Estimated by a model fitted to DFT

ML-predicted r²SCAN+rVV10 gives tetragonal CoPt(001)/orthorhombic ZrGe(110) a work of separation of 3.92 J m⁻².